# ML estimates for possibly hypothetical materials (not simulated directly)

[ML-r2SCAN] CaZn17Al in R3m: reflectance (650 nm) = 75.4 %
[ML-r2SCAN] In₄IrRh in #123: interband ε2 (0.5 eV) = 36.0